Task: estimate the ML-r2SCAN+U result for Cs6BaF8 in No. 225.
Answer: bulk modulus B 23.1 GPa

Task: estimate the ML-r²SCAN result for Ba24Zr2NbRuO32 in No. 123.
Answer: bulk modulus B 81 GPa

Q: What does ML-r²SCAN give for Ta5TcZn4 in No. 123?
A: The bulk modulus B is 182 GPa.

Task: estimate the ML-r²SCAN result for Ba2AlO2N in No. 9.
Answer: bulk modulus B 80 GPa

Task: estimate the ML-r2SCAN+U result for FeMoO3 in No. 194.
Answer: bulk modulus B 205 GPa

Task: estimate the ML-r²SCAN result for Ti5Rh6Sn in No. 71.
Answer: bulk modulus B 200 GPa

Q: What does ML-r²SCAN give for RbLuW2O8 in No. 13?
A: The bulk modulus B is 77 GPa.

Task: estimate the ML-r²SCAN result for ScHfCdB3 in P-3m1.
Answer: bulk modulus B 138 GPa